Surrogate-model predictions

According to ML-r2SCAN+rVV10, Ti2GaC(0001)/V(110) has an ideal work of separation of 4.74 J/m2.
At the ML-r2SCAN+rVV10 level, NiTe2(0001)/Zr2InN(10-10) shows an ideal work of separation of 1.26 J/m2.